Approximate values from a learned model for materials that may not exist (not first-principles results)

When Mn2GeO5 (Fddd) is calculated with ML-r2SCAN+U, the vibrational contribution to the free energy at 100 K is 72.0 meV per atom.